ML-r2SCAN with HSE06 band edges predicts that the HfSn/3C-SiC(001) interface (remark: this method failed a lab check) has an n-type barrier height of 0.3 eV. ML-r2SCAN with HSE06 band edges gives the Nb₄N₅/ZnO(000-1) interface (remark: this method failed a lab check) an n-type barrier height of 0.2 eV. ML-r2SCAN with HSE06 band edges gives Ti2Pd3 on AlGaN2(0001) (remark: this method failed a lab check) an n-type barrier height of 1.3 eV. ML-r2SCAN with HSE06 band edges predicts that PtSn on BeTe(001) (remark: this method failed a lab check) has an n-type barrier height of 1.8 eV. ML-r2SCAN with HSE06 band edges gives the NbCr₂/BeTe(110) interface (remark: this method failed a lab check) an n-type barrier height of 1.4 eV. ML-r2SCAN with HSE06 band edges gives the RhTe/AlP(110) interface (remark: this method failed a lab check) an n-type barrier height of 0.9 eV. ML-r2SCAN with HSE06 band edges predicts that the ZrNi/CdS(0001) interface (remark: this method failed a lab check) has an n-type barrier height of -0.3 eV. ML-r2SCAN with HSE06 band edges gives the Pt₂Ge/InAs(001) interface (remark: this method failed a lab check) an n-type barrier height of -0.3 eV. ML-r2SCAN with HSE06 band edges gives the Ni₂Si/diamond(111) interface (remark: this method failed a lab check) an n-type barrier height of 4.5 eV. ML-r2SCAN with HSE06 band edges gives the PdCu₃/InGaAs₂(001) interface (remark: this method failed a lab check) an n-type barrier height of 0.0 eV. ML-r2SCAN with HSE06 band edges gives W2B on SiGe(001) (remark: this method failed a lab check) an n-type barrier height of 0.6 eV. ML-r2SCAN with HSE06 band edges predicts that NiAl on Si(110) (remark: this method failed a lab check) has an n-type barrier height of 0.5 eV.